Machine-learning estimates, not calculations

Compound, Method, Remark, W_sep [J/m²]
Ba(110)/corundum-structured Al2O3(01−12) interface, ML-estimated r²SCAN+rVV10, this method failed a lab check: a work of adhesion's change between two substrates, 0.94